{"formula": "HfSe₂ monolayer/Co (10-10) interface", "xc": "ML-r²SCAN+rVV10", "work of separation without relaxation [J m⁻²]": 1.08}
{"formula": "monoclinic Se₃TeZr₂(010) surface", "sg": "Cc", "xc": "an ML model of the study of adsorption in HSE06+D4 (starting from r²SCAN+rVV10's structures)", "ΔE_ads of O (HSE06-D4) [eV]": 0.29}